Surrogate-model predictions

We ran ML-estimated r2SCAN+rVV10 on a film of IrSi(011) [Pnma] on Sb2TeSe2(0001) [R3m] (remark: this method failed a lab check: work of separation) and found that its work of separation is 0.62 J/m².
When a film of PtTe(0001) [R-3m] on Cs2HgO2(101) [I4/mmm] is calculated with ML-estimated r2SCAN+rVV10 (remark: this method failed a lab check: work of separation), the work of separation is 0.29 J/m².
When P21/c Co2Al9(001) on Ibam SiSe2(010) is calculated with ML-estimated r2SCAN+rVV10 (remark: this method failed a lab check: work of separation), the work of separation is 0.72 J/m².
When a film of Ta5N6(0001) [P6_3/mcm] on TiW(110) [Fd-3m] [bcc (110)] is calculated with ML-estimated r2SCAN+rVV10, the work of separation is 2.76 J/m².
We ran ML-estimated r2SCAN+rVV10 on a film of Ta(100) [Im-3m] on KAlF4(001) [P4/mbm] (remark: this method failed a lab check: work of separation) and found that its work of separation is 0.2 J/m².
We ran ML-estimated r2SCAN+rVV10 on Re(0001)/polar orthorhombic hafnia-structured HfO2(110) (remark: this method failed a lab check: a work of adhesion's change between two substrates) and found that its work of separation is 1.9 J/m².
When Pa-3 PdAs2(110) on I-42d CdSnP2(110) is calculated with ML-estimated r2SCAN+rVV10 (remark: this method failed a lab check: work of separation), the work of separation is 1.33 J/m².
We ran ML-estimated r2SCAN+rVV10 on a film of Hf(0001) [P6_3/mmc] on MoO2(10-1) [P2_1/c] and found that its work of separation is 4.1 J/m².
When a film of NbRu(101) [P4/mmm] on Bi2O2Te(103) [I4/mmm] is calculated with ML-estimated r2SCAN+rVV10 (remark: this method failed a lab check: work of separation), the work of separation is 2.51 J/m².
We ran ML-estimated r2SCAN+rVV10 on a film of LuRh2(100) [Fd-3m] on Sr(0001) [P6_3/mmc] and found that its work of separation is 2.37 J/m².
When Cmcm YGe(111) on P63/mmc Zr2InN(0001) is calculated with ML-estimated r2SCAN+rVV10, the work of separation is 2.94 J/m².
When a film of Rh(111) [Fm-3m] on Ta5Ge3(110) [I4/mcm] is calculated with ML-estimated r2SCAN+rVV10, the work of separation is 5.32 J/m².
When a film of HfW2(100) [Fd-3m] on TiH2(101) [I4/mmm] is calculated with ML-estimated r2SCAN+rVV10, the work of separation is 3.26 J/m².
We ran ML-estimated r2SCAN+rVV10 on Fd-3m HfW2(100) on P-62m TaN(10-11) and found that its work of separation is 4.55 J/m².
We ran ML-estimated r2SCAN+rVV10 on Fm-3m Ir(110) on R-3m Ca2PI(0001) (remark: this method failed a lab check: work of separation) and found that its work of separation is 0.66 J/m².
When Au(111) on MgF2(101) (rutile structure) is calculated with ML-estimated r2SCAN+rVV10 (remark: this method failed a lab check: a work of adhesion's change between two substrates), the work of separation is 0.46 J/m².
We ran ML-estimated r2SCAN+rVV10 on a film of Cd(0001) [P6_3/mmc] on Ba2TiO4(010) [P2_1/c] (remark: this method failed a lab check: work of separation) and found that its work of separation is 0.6 J/m².
When a film of Nb2Se(100) [C2/m] on CeO2(110) [Fm-3m] is calculated with ML-estimated r2SCAN+rVV10 (remark: this method failed a lab check: work of separation), the work of separation is 1.96 J/m².
When Au(001)/Ti-terminated Ti2SC(0001) is calculated with ML-estimated r2SCAN+rVV10 (remark: this method has passed no lab check, and failed one on pairs that react), the work of separation is 4.39 J/m².
When a film of Yb(100) [Fm-3m] on HfMo2(100) [Fd-3m] is calculated with ML-estimated r2SCAN+rVV10, the work of separation is 2.74 J/m².
We ran ML-estimated r2SCAN+rVV10 on a film of MoB2(01-12) [R-3m] on TiAlN2(001) [P4/mmm] [rock salt (100)] and found that its work of separation is 3.43 J/m².
When a film of Pd2B(010) [Pnnm] on RuTe2(100) [Pa-3] is calculated with ML-estimated r2SCAN+rVV10 (remark: this method failed a lab check: work of separation), the work of separation is 1.65 J/m².
We ran ML-estimated r2SCAN+rVV10 on P4/mbm Nb3Si2(111) on R-3m Bi2Te3(0001) (remark: this method failed a lab check: work of separation) and found that its work of separation is 1.9 J/m².
When a film of SrPd5(10-10) [P6/mmm] on Ag3Sn(100) [Pmmn] is calculated with ML-estimated r2SCAN+rVV10, the work of separation is 2.82 J/m².